Estimated by a model fitted to DFT

the Ti2Se (100)/SiO2 (110) [I-42d] interface was studied in ML-predicted r²SCAN+rVV10 (remark: this method failed a lab check: work of separation), where its work of separation equals 2.3 J/m².
Within ML-predicted r²SCAN+rVV10, the TiTe2 (0001)/RbTmO2 (10-14) interface (remark: this method failed a lab check: work of separation) is found to have a work of separation of 0.4 J/m².
Within ML-predicted r²SCAN+rVV10, the In (001)/LuPd (100) interface is found to have a work of separation of 2.6 J/m².
P63/mmc Ti2AlN(0001) on R-3 ZnTiO3(0001) was studied in ML-predicted r²SCAN+rVV10 (remark: this method failed a lab check: work of separation), where its work of separation equals 3 J/m².
Within ML-predicted r²SCAN+rVV10, P4mm BaTiO3(100) on R-3m BaGeF6(11-20) is found to have a work of separation of 0.6 J/m².
I4/mcm Cr5B3(101) on I-4 ZnAl2Se4(100) was studied in ML-predicted r²SCAN+rVV10 (remark: this method failed a lab check: work of separation), where its work of separation equals 1.8 J/m².
Within ML-predicted r²SCAN+rVV10, the Pd7Se2 (10-1)/NiSi3P4 (100) interface (remark: this method failed a lab check: work of separation) is found to have a work of separation of 2.7 J/m².
Within ML-predicted r²SCAN+rVV10, the CoAl (110)/SiO2 (100) [P4_12_12] interface (remark: this method failed a lab check: work of separation) is found to have a work of separation of 2.5 J/m².